Estimated by a model fitted to DFT

Compound & Theory & Remark & Interfacial work of separation [J/m2] \\
\hline
Fm-3m TaN(100) on I4/mmm Cs2HgO2(001) & ML-predicted r²SCAN+rVV10 & this method failed a lab check: work of separation & 0.47 \\
V (110) [Im$\bar{3}$m] grown on PdHg (110) [P4/mmm] & ML-predicted r²SCAN+rVV10 & - & 3.37 \\
CaCl$_2$ (010) [Pnnm] grown on ThSe$_2$ (100) [Pnma] & ML-predicted r²SCAN+rVV10 & - & 0.61 \\
K$_2$SnCl$_6$ (100) [Fm$\bar{3}$m] grown on BaHI (001) [P4/nmm] & ML-predicted r²SCAN+rVV10 & - & 0.18 \\
P-3m1 Sb2Te(0001) on I4/mmm Hf3Te2(001) & ML-predicted r²SCAN+rVV10 & - & 0.32 \\
W$_5$Si$_3$ (110) [I4/mcm] grown on SrPd$_2$ (111) [Fd$\bar{3}$m] & ML-predicted r²SCAN+rVV10 & - & 2.43 \\
ZrPtGe (101) [Pnma] grown on TiAl (001) [P4/mmm] & ML-predicted r²SCAN+rVV10 & - & 4.47 \\
SrBiO$_3$ (011) [P2$_1$/c] grown on CaO$_2$H$_2$ (0001) [P$\bar{3}$m1] & ML-predicted r²SCAN+rVV10 & - & 0.74 \\
MgAu (110) [Pm$\bar{3}$m] grown on Ir$_3$Si (110) [I4/mcm] & ML-predicted r²SCAN+rVV10 & - & 3.62 \\
HfC (100) [Fm$\bar{3}$m] grown on CaO$_2$ (001) [I4/mmm] & ML-predicted r²SCAN+rVV10 & this method failed a lab check: work of separation & 1.65 \\
TaGe$_2$ (10$\bar{1}$1) [P6$_2$22] grown on LuPd (110) [Pm$\bar{3}$m] & ML-predicted r²SCAN+rVV10 & - & 2.84 \\
Fd-3m TiW(110) [bcc (110)] on Pnma Ca3SiO(100) & ML-predicted r²SCAN+rVV10 & this method failed a lab check: work of separation & 1.46 \\
ZnCl$_2$ (010) [Pna2$_1$] grown on FeGa$_3$ (001) [P4$_2$/mnm] & ML-predicted r²SCAN+rVV10 & - & 1.11 \\
P63mc MoN(10-10) on Fm-3m Fe3Si(110) & ML-predicted r²SCAN+rVV10 & - & 3.83 \\
Al (111) [Fm$\bar{3}$m] grown on TiW (110) [Fd$\bar{3}$m] [bcc (110)] & ML-predicted r²SCAN+rVV10 & - & 3.86 \\
PtGe (011) [Pnma] grown on InSe (0001) [R3m] & ML-predicted r²SCAN+rVV10 & this method failed a lab check: work of separation & 0.34 \\
Im-3m K(110) on Immm Na2PtO2(011) & ML-predicted r²SCAN+rVV10 & this method failed a lab check: work of separation & 0.35 \\
P6/mmm HfB2(0001) on Im-3m K(100) & ML-predicted r²SCAN+rVV10 & - & 1.19 \\
P213 PdGa(100) on R3m Ga3PO7(11-20) & ML-predicted r²SCAN+rVV10 & this method failed a lab check: work of separation & 1.87 \\
Pb (110) [Fm$\bar{3}$m] grown on AlInP$_2$ (112) [P$\bar{4}$m2] [zincblende (110)] & ML-predicted r²SCAN+rVV10 & this method failed a lab check: work of separation & 0.76 \\
I4/mcm Ni2B(211) on P63/mmc La(0001) & ML-predicted r²SCAN+rVV10 & - & 3.45 \\
ScN (100) [Fm$\bar{3}$m] grown on K$_2$MgH$_4$ (001) [I4/mmm] & ML-predicted r²SCAN+rVV10 & - & 0.36 \\
R-3m LiRhO2(10-14) on F-43m InP(110) & ML-predicted r²SCAN+rVV10 & - & 1.46 \\
TaIrTe$_4$ (001) [Pmn2$_1$] grown on Na (110) [Im$\bar{3}$m] & ML-predicted r²SCAN+rVV10 & - & 0.87 \\